Every entry in this file is a machine-learned estimate of what the listed functional would return, not a calculated or measured result. Some random noise has been added.

Based on ML-r²SCAN, the relaxed separation work for the Ir (111)/BaO-terminated BaSnO3 (001) (cubic perovskite structure) junction incorporating fluorine at 8.8 atoms per nm² (remark: not checked against measurements) is estimated at 1.0 J/m2.
Using ML-r2SCAN+rVV10, we find that the separation energy per unit area (after relaxation, impurity kept on the side that minimizes the energy) for the interface between Al3Sc (111) and AlF3 (01-12) (rhombohedral trifluoride structure) containing sulfur at 0.45 monolayer coverage (remark: this method failed a lab check: a work of adhesion's change between two substrates) is 0.4 J/m2.
ML-HSE | substitutional Sr complexed with a Ni interstitial (Sr(Si)–Ni(i)) in silicon | E_b for neutral defects (energy released on pairing) | 1.8 eV
ML-r²SCAN puts the interfacial segregation energy (energy at the preferred interface site, taking the semiconductor interior as zero) for a substitutional aluminum atom at the plane of contact between Zr5Pb3 and Si (001) (remark: an idealized interface) at -1.1 eV.
In the case of the In (101)/Hf-terminated SrHfO3 (101) (orthorhombic perovskite structure) stack with fluorine impurities at 3.0e14 cm⁻² between the layers (remark: this method failed a lab check: a work of adhesion's change between two substrates), the relaxed work of separation from ML-r2SCAN+rVV10 is 1.1 J/m2.
The binding energy (neutral defects, positive if bound) for an interstitial Fe atom complexed with a substitutional O impurity at the P site in 3C-GaP, according to ML-HSE, is 1.4 eV.
The sequential binding energy (energy with which the preformed neutral cluster holds one further neutral interstitial) for the complex formed when an extra nickel atom between lattice sites joins the Zn3V cluster in silicon-I, according to ML-HSE, is 2.02 eV.
With exchange and correlation described by ML-HSE, the binding energy of the complex (> 0 is attractive) for neutral defects for the Mn$_{\mathrm{i}}$–C$_{\mathrm{Ge}}$ complex in zinc-blende SiGe (ordered alloy structure) is about 1.1 eV.
Based on ML-HSE, the E<sub>b</sub> for neutral pair from neutral constituents (isolated defects minus complex) for palladium at an interstitial site next to a bismuth substitutional in germanium (Ge) is estimated at about 0.32 eV.
We report the ML-HSE pairing energy (energy released on pairing) for neutral defects for the H_{C}–Re_{Si} complex in 3C-SiC as 1.5 eV.
Entry for a Ga vacancy adjacent to substitutional Cd on the Ga site in zinc-blende gallium antimonide (F-43m): ML-HSE binding energy (positive if they attract) (between neutral defects) = 0.48 eV.
At the ML-r²SCAN level, the relaxed work of separation (cost per unit area of detaching the film, with the impurity on the more favourable face) for Au (001) bonded to W2C (101) (ζ-Fe2N structure) with 1/2 ML of nitrogen in between (remark: not checked against measurements) is 0.83 J/m2.
We consider a vacancy of Si next to Ag on Hf's site in HfSiO4 (I41/amd), for which the ML-HSE complex binding energy (neutral defects, energy cost of separating the pair) is about -0.5 eV.
Our ML-r2SCAN+rVV10 estimate of the relaxed separation work for a layer of W (110) on a substrate of Sc2O3 (110) (bixbyite structure) with a sheet density of 5.9e14 titanium atoms per cm² sandwiched between them (remark: this method failed a lab check: a work of adhesion's change between two substrates) is 2.95 J/m2.
With the ML-HSE functional, the pairing energy (> 0 is attractive) for neutral defects for the Al–Au complex (Al_i–Au_i) in diamond-cubic Ge works out to 1.88 eV.
For the Pd_Ge-F_i complex in α-Ge, the association energy (energy cost of separating the pair) for neutral defects expected from ML-HSE is 0.96 eV.
